Output of a DFT surrogate for known or invented materials (not first-principles results)

| compound | symmetry | functional | plasma frequency [eV] |
|---|---|---|---|
| HfZrPdTa | F-43m | ML-r²SCAN | 4.7 |